# Learned estimates of DFT results for known or invented materials

With ML-DFT-r2SCAN, we obtain for Mg3O5Si in #186 a κ_L (avg., isotopically pure, 300 K, r2SCAN-BTE) of 6 W/m-K.
With ML-r2SCAN+rVV10 with HSE06 band edges, we obtain for the fluorite-type PrH2(111)/orthorhombic AlInN2(100) [wurtzite (11-20)] contact (remark: this method failed a lab check; 4f levels left out) a Schottky barrier height for electrons of 0.5 eV.
Calculations on MgMo2O7 in #4 with ML-DFT-HSE06 yield an ε_∞ of 2.7.
Calculations on Y6Hf7In12Ag15 in C2/m with ML-DFT-r2SCAN yield a bulk modulus of 92 GPa.
Calculations on amorphous Sb11Se62Te27 with an ML model of a learned potential yield a density (d) of 5.0 g/cm3.
With ML-r2SCAN+U, we obtain for CrO4Re in #13 a conduction-band effective mass of 2.1 m0.
With ML-r2SCAN+U, we obtain for CuInMnO4 in #10 a conduction-band effective mass of 2.1 m0.
Calculations on Pb3CuO6 in P21 with ML-r2SCAN+U yield an estimated energy gap of 0.7 eV.
With ML-DFT-r2SCAN, we obtain for F6GaIn2Tl in #73 an estimated energy gap of 2.6 eV.
With ML-r2SCAN+rVV10, we obtain for the monolayer WSi2N4/ZrSiTe interface a W_ad (unrelaxed) of 0.3 J/m².
With ML-DFT-r2SCAN, we obtain for the NiO4V (131) surface in #63 a WF of 6.9 eV.
Calculations on NbPdZn2 in #93 with ML-r2SCAN+rVV10 yield a bulk modulus of 165 GPa.